According to ML-DFT-r2SCAN, CuBS₂ (P-4m2) has a mean linear thermal expansion at 300 K of 9 ppm/K. At the ML-r²SCAN, quasi-harmonic to first order level, Sc3Ti2Si3Au (P2/m) shows a mean linear thermal expansion at 300 K by r2SCAN of 10 10⁻⁶/K. According to ML-r²SCAN, quasi-harmonic to first order, V₂Mo (I4/mcm) has a mean linear thermal expansion at 300 K by r2SCAN of 6 10⁻⁶/K. At the ML-r²SCAN+U level, Mg₂Mo₃O₈ (P6₃mc) shows a mean linear thermal expansion at 300 K of 5 ppm/K. At the ML-r²SCAN, quasi-harmonic to first order level, Sc₈O (P4₂/mnm) shows a mean linear thermal expansion at 300 K by r2SCAN of 10 10⁻⁶/K. According to ML-DFT-r2SCAN, Ge₅B₆ (Cmmm) has a mean linear thermal expansion at 300 K of 5 ppm/K. At the ML-DFT-r2SCAN level, NaBSe₂ (I-42d) shows a mean linear thermal expansion at 300 K of 17 ppm/K. At the ML-r²SCAN, quasi-harmonic to first order level, distrontium silicate (Sr₂SiO₄) (I-42d) shows a mean linear thermal expansion at 300 K by r2SCAN of 7 10⁻⁶/K. According to ML-DFT-r2SCAN, MnNa₃ (Pm-3m) has a mean linear thermal expansion at 300 K of 37 ppm/K. According to ML-r²SCAN, quasi-harmonic to first order, Ta₇Al₃Si₂Ni₂ (Pm-3n) has a mean linear thermal expansion at 300 K by r2SCAN of 7 10⁻⁶/K. According to ML-r²SCAN, quasi-harmonic to first order, Ti2Ge2O7 (C2/m) has a mean linear thermal expansion at 300 K by r2SCAN of 4 10⁻⁶/K. According to ML-r²SCAN, quasi-harmonic to first order, SrGd₂O₄ (Pnma) has a mean linear thermal expansion at 300 K by r2SCAN of 11 10⁻⁶/K. At the ML-r²SCAN, quasi-harmonic to first order level, FeRhAs (P21/m) shows a mean linear thermal expansion at 300 K by r2SCAN of 13 10⁻⁶/K. According to ML-r²SCAN, quasi-harmonic to first order, BaCaBi₄O₁₂ (P-31m) has a mean linear thermal expansion at 300 K by r2SCAN of 7 10⁻⁶/K. At the ML-DFT-r2SCAN level, TbYCr₂Si₂ (P2₁/m) shows a mean linear thermal expansion at 300 K of 10 ppm/K. At the ML-r²SCAN, quasi-harmonic to first order level, In₂Sn₃Mo₂O₁₂ (P-4m2) shows a mean linear thermal expansion at 300 K by r2SCAN of 6 10⁻⁶/K. According to ML-r²SCAN, quasi-harmonic to first order, GaPIr₂Pd₂ (F222) has a mean linear thermal expansion at 300 K by r2SCAN of 8 10⁻⁶/K. At the ML-r²SCAN+U level, Sr3V2O8 (Cmce) shows a mean linear thermal expansion at 300 K of 12 ppm/K. At the ML-DFT-r2SCAN level, BaFe₂B₂ (I4/mmm) shows a mean linear thermal expansion at 300 K of 10 ppm/K. According to ML-DFT-r2SCAN, strontium oxyorthosilicate (Sr₃SiO₅) (I4/mcm) has a mean linear thermal expansion at 300 K of 13 ppm/K. At the ML-r²SCAN, quasi-harmonic to first order level, Tb(SeO₃)F (P2₁/m) shows a mean linear thermal expansion at 300 K by r2SCAN of 8 10⁻⁶/K. According to ML-DFT-r2SCAN, CuMg₂GaSe₄ (I-42m) has a mean linear thermal expansion at 300 K of 8 ppm/K. According to ML-DFT-r2SCAN, Fe2Si (Fm-3m) has a mean linear thermal expansion at 300 K of 11 ppm/K. According to ML-r²SCAN+rVV10, SrCa3La2Zn3Bi6 (Cmc21) has a mean linear thermal expansion at 300 K of 15 ppm/K. At the ML-DFT-r2SCAN level, CaLa₂O₄ (Pnma) shows a mean linear thermal expansion at 300 K of 13 ppm/K. At the ML-r²SCAN+rVV10, quasi-harmonic to first order level, trirubidium phosphide (Rb₃P) (Pm-3n) shows a mean linear thermal expansion at 300 K by r2SCAN of 34 10⁻⁶/K. At the ML-DFT-r2SCAN level, CaAu₂O₄ (I4₁/a) shows a mean linear thermal expansion at 300 K of 9 ppm/K. According to ML-DFT-r2SCAN, Zn2Ge3O8 (P4332) has a mean linear thermal expansion at 300 K of 5 ppm/K. According to ML-r²SCAN, quasi-harmonic to first order, BaMg₇Ga₁₆ (P-3m1) has a mean linear thermal expansion at 300 K by r2SCAN of 21 10⁻⁶/K. According to ML-r²SCAN+rVV10, quasi-harmonic to first order, In₆Ga₃As₆SO₂ (C2/m) has a mean linear thermal expansion at 300 K by r2SCAN of 7 10⁻⁶/K. At the ML-DFT-r2SCAN level, CsMnGaS3 (I-4) shows a mean linear thermal expansion at 300 K of 14 ppm/K. According to ML-r²SCAN, quasi-harmonic to first order, La3Ti5Nb9N14 (Pm-3m) has a mean linear thermal expansion at 300 K by r2SCAN of 7 10⁻⁶/K.